Predictions of a model fitted to DFT for materials that may not exist (not simulated directly)

orthorhombic FrN3 in #44 by ML-r²SCAN → predicted band gap 4.06 eV
monoclinic SnSr2P2 in #14 by ML-r²SCAN+rVV10 → predicted band gap 0.69 eV
tetragonal BaSrPdGe2V in #119 by ML-r²SCAN → predicted band gap 0.00 eV
RbFeO3 in Pnma by ML-r²SCAN → predicted band gap 1.39 eV
tetragonal Ga2CuRuLa in #129 by ML-r²SCAN → predicted band gap 0.00 eV
hexagonal CuLa2Ge3 in #187 by ML-r²SCAN → predicted band gap 0.00 eV
YVNi in Pmmn by ML-r²SCAN → predicted band gap 0.00 eV
Mn2CoF6 in P42/mnm by ML-r²SCAN+U → predicted band gap 3.49 eV
triclinic Rh3Sn8Ga16 in #2 by ML-r²SCAN → predicted band gap 0.00 eV
orthorhombic CsAlN4H8 in #20 by ML-r²SCAN → predicted band gap 3.63 eV
Rh2Pd3Bi4 in Amm2 by ML-r²SCAN+rVV10 → predicted band gap 0.00 eV
monoclinic V8La2O15 in #15 by ML-r²SCAN+U → predicted band gap 0.67 eV
Sc4Ta6Cu2C3 in Cmmm by ML-r²SCAN → predicted band gap 0.00 eV
rhombohedral GaYSe3 in #160 by ML-r²SCAN+rVV10 → predicted band gap 0.70 eV
rhombohedral In4CeHf2N in #166 by ML-r²SCAN → predicted band gap 0.00 eV
orthorhombic BCrO2F2 in #25 by ML-r²SCAN+U+rVV10 → predicted band gap 2.58 eV